Surrogate-model predictions

4H-SiC (P63mc), Sc on C's site next to interstitial N
functional: ML-predicted HSE06
remark: shallow levels aren't counted
(0/−1) thermodynamic transition level above the valence band edge: 2.38 eV

bixbyite In2O3 (Ia-3), La on In's site next to P on O's site
functional: estimated HSE06
remark: shallow levels aren't counted
(+5/+3) thermodynamic transition level above the valence band edge: 1.37 eV

gallium mononitride, substitutional Y impurity at the Ga site next to a substitutional In impurity at the Ga site
functional: ML-HSE06
E$_{b}$ (In$_{\mathrm{Ga}}$[0] + Y$_{\mathrm{Ga}}$[0] → (In$_{\mathrm{Ga}}$–Y$_{\mathrm{Ga}}$)[0], positive means attraction): -0.05 eV

indium monophosphide, substitutional La impurity at the In site next to a substitutional Ga impurity at the P site
functional: ML-estimated HSE06
E$_{b}$ (E$_{F}$ at the CBM, positive means attraction): -0.09 eV